Machine-learning estimates, not calculations

When LaRh2(100) (Fd-3m) deposited on CdP2(100) (Pna21) is calculated with estimated r²SCAN+rVV10 (remark: this method failed a lab check: work of separation), the work of separation is 2.26 J/m².
We ran estimated r²SCAN+rVV10 on ScB2(10-11) (P6/mmm) deposited on Fe3Al2Si4(001) (Cmcm) and found that its work of separation is 3.64 J/m².
When FeNi3(110) (Pm-3m) deposited on B(01-12) (R-3m) is calculated with estimated r²SCAN+rVV10 (remark: this method failed a lab check: work of separation), the work of separation is 4.41 J/m².
We ran estimated r²SCAN+rVV10 on Fm-3m Ag(110) on I-42d CuAlTe2(110) (remark: this method failed a lab check: work of separation) and found that its work of separation is 0.95 J/m².